Surrogate-model predictions

## monoclinic HfO2, Sn_Hf–P_Hf
ML-predicted hybrid DFT (HSE06) results
remark: shallow levels aren't counted
(-3/-5) defect level below the bottom of the conduction band: 0.27 eV